Within an ML model of the study of a defect (r²SCAN, against HSE06's band edges), interstitial H in Mg2InSbN4 (space group Pmn21) (remark: further charges may be stable) is found to have a ΔH_f of the defect at E_F = E_VBM + E_g/2 in its most favorable growth limit of 0.31 eV.
Within ML-DFT-HSE06, MnZrP2N6 (space group C2/c) is found to have a predicted band gap E_g of 2.73 eV.
Within ML-DFT-HSE06, Li replacing Hg in stannite Cu2HgSnS4 (remark: further charges may be stable) is found to have a trap level E_t − E_v (0/−1) of 0.03 eV.
Within ML-DFT-r2SCAN, Al5GeB2 (001) (space group I4/mcm) is found to have a workfunction of 4.45 eV.
Within ML-DFT-r2SCAN, MgBeIrAu (space group P2/m) is found to have an E_f of -0.48 eV per atom.
Within ML-DFT-r2SCAN, a neutral Zr monovacancy in Zr6Ge5 (space group Ibam) (Zr-rich) is found to have a defect formation energy of 2.30 eV.
Within ML-DFT-r2SCAN, non-crystalline silicon boron oxynitride (B/(Si+B) = 0.21, N/(N+O) = 0.08) (remark: a learned potential made the glass) is found to have a dielectric constant κ (static) of 3.91.
C on As's site in K3AlAs2 (space group P-1) (in the growth that favours it most) was studied in ML-r²SCAN+rVV10 with HSE06 band edges (remark: further charges may be stable), where its energy of defect formation with the Fermi level at the gap centre equals 2.65 eV.